Crystal & Symmetry & Case & Method & Remark & Result \\
\hline
Al5Pt & P-62m & (11-22) surface & ML-DFT (r2SCAN) & - & specific surface energy 1.01 J/m² \\
amorphous Ga2Cl3 on GaN & - & - & ML-r2SCAN with hybrid band edges & a learned potential made the glass; this method failed a lab check & CBM of Ga₂Cl₃ relative to GaN 1.71 eV \\
a-La₀.₉Sc₀.₁O₁.₅/4H-SiC & - & - & ML-r2SCAN with hybrid band edges & a learned potential made the glass; this method failed a lab check & CBM of La₀.₉Sc₀.₁O₁.₅ relative to 4H-SiC 0.14 eV \\
Cd₃GeAs₂S₂ & P2, #3 & - & ML-DFT (r2SCAN) & - & predicted energy band gap 0.62 eV \\
Mo in Al at 650 K & - & - & ML-DFT (r2SCAN) & - & grain boundary segregation free energy -0.34 eV \\
Sr3Hf3Si2P6O28 & P-1 & - & ML-hybrid DFT (HSE06) & - & high-frequency dielectric constant 2.73 \\
Si (110) contacted by Zr₂Pd, with interfacial Mg & - & - & ML-r2SCAN with HSE06 band edges & this method failed a lab check & φBn 0.35 eV \\
melt-quenched amorphous La₂₄Te₁₆O₄₃.₈N₁₆.₂ & - & - & ML-r2SCAN+rVV10 & a learned potential made the glass & Young's modulus 59 GPa \\
hexagonal GaS (0001)/trigonal SrMg₂As₂ (0001) & - & - & ML-r2SCAN+rVV10 with HSE06 band edges & - & VBM of GaS relative to SrMg₂As₂ -1.94 eV \\
La2Al3Ir2Rh3 & C2/m & - & ML-DFT (r2SCAN) & - & resistivity ρ at 300 K 34.2 μΩ·cm \\
K₃Pt₂O₆ (011̄2) & R3̄, #148 & - & ML-DFT (r2SCAN) & - & workfunction 3.64 eV \\
YPd₄Cu₆Pt₂ (010) & Pmmn, #59 & - & ML-DFT (r2SCAN) & - & specific surface energy 1.64 J/m² \\
RbNa₂NpO₅ & R3̄m, #166 & - & ML-DFT (r2SCAN) & - & hole eff. mass 3.7 m₀ \\
Ag2SiTeS2 & Imm2 & (100) surface & ML-r2SCAN+rVV10 & - & valence band maximum below the vacuum level 5.51 eV \\
P6/mmm LaZn5(10-10) on Pm-3m LuPd(110) & - & - & ML-r2SCAN+rVV10 & this method failed a lab check & interface separation energy 2.50 J/m² \\
InYAs2 & R3m & - & ML-r2SCAN+rVV10 & without LO-TO splitting & highest-frequency Γ mode without LO–TO splitting 219 cm-1 \\
K₂CeYS₄ & P2/m, #10 & - & ML-r2SCAN+rVV10 & - & hole eff. mass 39 m₀ \\
SbO(PO₄) & C2/c, #15 & - & ML-hybrid DFT (HSE06) & - & static k value 7.2 \\
Fe5Cu5Ni14 & C2/m & - & ML-DFT (r2SCAN) & - & modulus of elasticity in shear 86 GPa \\
Cd₄TeSeS₂ & I4̄2m, #121 & In(Cd) & ML-hybrid DFT (HSE06) & further charges may be stable & E(1+/0) - E_VBM 1.60 eV \\
β-Ga₂O₃ (001) contacted by CaGe & - & - & ML-r2SCAN with HSE06 band edges & this method failed a lab check & φBn -0.14 eV \\
face-centered cubic Au (111) on monoclinic Pb₂O₃ (101̄) & - & - & ML-r2SCAN+rVV10 with HSE06 band edges & this method failed a lab check & φBn 0.45 eV \\
melt-quenched amorphous Ta₁₈.₂Si₁₆.₁O₄₂.₁N₂₃.₇ & - & - & ML-DFT (r2SCAN) & a learned potential made the glass & formation energy per atom -2.14 eV/atom \\
YAs4O8 & P21/c & - & ML-DFT (r2SCAN) & - & modulus of elasticity in shear 19.4 GPa \\